These calculated values have been blurred a little, so none is exact.

The predicted upper bound on the migration barrier (in all three dimensions) for Cu_i diffusion in rhombohedral TaLiO3 (q=+1), using approximate r²SCAN, is 1.3 eV.
Within the approximate r²SCAN (VASP, relaxed, k points: 4, spin orbit: False) approximation, the segregation energy from the bulk for the antimony dopant replacing silicon at site 1 of atomic plane 2 (coordinated by 4 Si) at the interface between silicon and amorphous Ti0.50Si0.50, sample 1 takes the value -0.6 eV.
The value we adopt for the approximate HSE06 metastable transition level above valence band (0/-1) of N_O–Si_Zr in monoclinic ZrO2 is about 1.38 eV.
Q: What is the approximate r²SCAN+rVV10 with HSE06 band edges valence offset (film less substrate) for the Pa-3 PtP2 (110)/F-43m GaN (110) heterojunction? A: about 0.92 eV.
The lowest energy found relative to the nearest pair (charge 0, 3.23 Å apart) that approximate r²SCAN assigns to Cl_O–Li_Zn in zincite (ZnO) is 0.5 eV.
The entry for As substituting for Si in atomic plane 2 of the interface between amorphous Ti0.50(Si,Ge)0.50 and Si0.5Ge0.5 (site 2, coordinated by 2 Ge and 2 Si, sample 12) records the approximate r²SCAN (VASP, relaxed) segregation energy from the bulk as -0.61 eV.
The approximate HSE06 prediction for the binding energy (positive if they attract) (Ga_Zn(+1) + Mg_Zn(0) → Ga_Zn–Mg_Zn(+1)) of Ga_Zn–Mg_Zn in ZnGaInO4 (P2/m, #10, an ordered alloy) is about -0.07 eV.
System: cobalt in tungsten at 900 K; functional: approximate r²SCAN; segregation energy at the deepest site: -2.2 eV.
System: magnesium occupying Ge or Si lattice sites at the interface of germanium on (001)-oriented silicon (1.69×10¹⁴ per cm²); functional: approximate HSE06; energy relative to the main interface site (in place of Ge, in the interior of Ge): 0.0 eV.
The table lists the approximate r²SCAN+rVV10 with HSE06 band edges hole barrier from the lower sheet into the upper for a vertical HfS2/GeSe heterostructure of monolayers (remark: unreliable, as it has next to no gap; this method failed a lab check: barrier for holes) as about 1.4 eV.
